Formula	Space group	Case	Functional	Remark	Result
intermetallic LaAu₄Ru	P6̄m2	-	ML-HSE06	-	predicted band gap Eg 0.00 eV
ordered Mg₀.₅Zn₀.₅ (110) surface	Pm3̄m	-	ML-PBEsol	-	surface formation energy 0.82 J/m^2
SiSn₄Pb₇O₁₈	P4₂/mnm	-	ML-r2SCAN+rVV10	-	enthalpy of formation -1.72 eV per atom
NaZnP (sodium zinc phosphide)	P6₃/mmc	Cu(Zn)	an ML model of the study of a defect (r2SCAN, against HSE06's band edges)	further charges may be stable	defect formation energy (DFE) with EF at the center of the band gap, under defect-favoring growth conditions 0.01 eV
BeZn₅Te₃O₁₂	P6₃mc	temperature: 300 K	ML-r²SCAN	-	κ_lat without phonon-isotope scattering 1.97 W/(m·K)
LiSc₃P₆Ru₆Pt₂	Pm	-	ML-r²SCAN	-	resistivity ρ at 300 K 54 uOhm cm
AgTlTeS	I2₁2₁2₁	-	ML-r²SCAN	-	orientation-averaged linear expansion coefficient α(300 K) 6.8 ppm/K
Cr(110) deposited on scheelite-type HfGeO₄(112)	-	-	ML-r2SCAN+rVV10 with HSE06 band edges	-	Schottky barrier to the conduction band 2.24 eV
P63/mcm Nb5N6(0001) on Fm-3m MgS(100)	-	-	ML-r2SCAN+rVV10	this method failed a lab check	ideal work of separation 1.12 J/m^2
amorphous 47.1Al₂O₃–52.9TeO₂ (mol%)	-	-	ML-r2SCAN+rVV10	a learned potential made the glass	modulus of elasticity 91 GPa
Ti3Ni3N	Fd-3m	(111) surface	an ML model of the study of adsorption in HSE06 (starting from r2SCAN's structures)	-	Ead of Cl using HSE06 -2.73 eV
Tl(0001) deposited on rock salt-type LiCl(110)	-	-	ML-r2SCAN+rVV10	this method failed a lab check	ideal work of separation 0.28 J/m^2
Cu2ZnSnS4	Pmn21	Ni on Sn's site, in the growth that favours it most	ML-r2SCAN with HSE06 band edges	further charges may be stable	defect formation energy at mid-gap 1.19 eV
Cr₃O₄ (trichromium tetroxide)	P3₁21	-	ML-r2SCAN+rVV10	-	predicted band gap Eg 0.85 eV
CaHf₃Mg₂Al₃O₁₂	P2₁/m	-	ML-r2SCAN+U	-	me* 1.72 m₀
MnBeO₃ (manganese beryllium oxide)	R3̄	-	ML-r2SCAN, quasi-harmonic to first order	-	r²SCAN orientation-averaged coefficient of linear thermal expansion at 300 K 5.6 ppm/K